# Neural-network predictions (not calculations)

At the ML model of the study of a defect (r2SCAN, against HSE06's band edges) level, the Mn(Al) defect in aluminum monophosphide (AlP) (No. 216) (remark: further charges may be stable) shows a defect formation enthalpy at mid-gap E_F under the growth conditions most favourable to the defect of 0.98 eV.
According to an ML model of the study of a defect (r2SCAN, against HSE06's band edges, with one trapped carrier's self-interaction removed), the K(Ra) defect in Ra5Si2N6 (No. 19) (remark: further charges may be stable) has a defect formation enthalpy at mid-gap E_F under the growth conditions most favourable to the defect of 1.08 eV.
At the ML-r2SCAN with HSE06 band edges level, the N(Se) defect in SnCdCu2Se2S2 (No. 42) (Δμ at the growth limit of lowest defect ΔH_f) (remark: further charges may be stable) shows an E_form (E_F at midgap) of 3.06 eV.
According to ML-r2SCAN+rVV10 with HSE06 band edges, interstitial O in NaDyMgMoSeO8 (P21212) (in the growth that favours it most) (remark: further charges may be stable) has an E_form (E_F at midgap) of 2.28 eV.